Y₄Ga₂B₅Rh₅ (#26) by ML-r²SCAN → bulk modulus B 157 GPa
RbI₂F(110) slab (#123) by ML-r2SCAN+rVV10 → ionisation energy 5.55 eV
Ra₂YTaO₆ (#201) by ML-r²SCAN → CBM effective mass 0.68 m₀
Mg(0001) (P6₃/mmc) contact to BaHfN₂(001) (P4/nmm), coincidence cell 2 by ML-r2SCAN+rVV10 with HSE06 band edges (remark: this method failed a lab check) → Schottky barrier to the conduction band 1.62 eV
CsNi3Ge3 (P-3m1), (0001) surface by ML-r2SCAN+rVV10 → E_vac − EF 1.67 eV
AgMg₂GaSe₄(001) slab (#121), from the bulk band edges by ML-HSE → ionisation energy 7.48 eV
Ti₃V₉Sn₂P₄C₆ (#164) by ML-r2SCAN, from the Fermi surface → directionally averaged Drude plasma energy 2.81 eV
Sr₃Bi₃Ir₃O₁₃(111̄) slab (#1) by ML-r²SCAN → E_vac − EF 4.09 eV
glassy Ti₆₅Al₂₆B₉ by ML-r²SCAN (remark: a learned potential made the glass) → mass density ρm 4.08 g cm⁻³
Fm-3m KH(110) on I-42m Ag2BaGeS4(001) by ML-r2SCAN+rVV10 (remark: this method failed a lab check) → work of separation 0.63 J m⁻²
Si₈₁N₁₉ glass (at.%, 2.255 g/cc) by ML-r²SCAN (remark: a learned potential made the glass) → εs 15.0
CdMgTe (62.5% Cd)/InSb heterojunction, pseudomorphic on In₀.₈₁₂₅Al₀.₁₈₇₅Sb(001) by ML-HSE06 with spin–orbit coupling (remark: this method failed a lab check) → band offset CBM(second layer) − CBM(first layer) -0.76 eV
Si₀.₇₂Zr₀.₂₃B₀.₀₅O₁.₂₉₃N₀.₄₅₄ glass by ML-r2SCAN+rVV10 (remark: a learned potential made the glass) → modulus of elasticity 103 GPa
AlAu₇ (#225) by ML-r²SCAN → bulk modulus B 150 GPa
SrPtBi2 (Cmmm) by ML-r2SCAN+rVV10 → predicted bandgap energy 0.00 eV
CuZn(110) deposited on NiSi(111) by ML-r2SCAN+rVV10 (remark: this method failed a lab check) → work of separation 2.80 J m⁻²
AgCdInS3 (Cc) by ML-DD-r2SCANH with spin-orbit coupling → predicted bandgap energy 1.82 eV
amorphous SiBaO3 on monolayer MoS2 by ML-r2SCAN with hybrid band edges (remark: a learned potential made the glass; this method failed a lab check) → conduction band offset (CBO, the insulator relative to the semiconductor) 3.59 eV
Sn (I41/amd), dilute Nb solute by ML-r²SCAN → solution energy relative to the elemental solute 1.62 eV
CeBi(PO₄)₂ (#147) by ML-HSE → predicted bandgap energy 4.13 eV
Hf₆Cu₄P₂O₁₉ (#19) by ML-HSE → predicted bandgap energy 3.54 eV
Sr₃(BO₃)As (#194) by ML-r²SCAN → bulk modulus B 62 GPa
amorphous Zr59W20Ta14Ga7 oxide by ML-r2SCAN+rVV10 (remark: a learned potential made the glass) → modulus of elasticity 98 GPa
Mo₁₇V₁₅N₃₂ (#1) by ML-r²SCAN → enthalpy of formation -0.87 eV per atom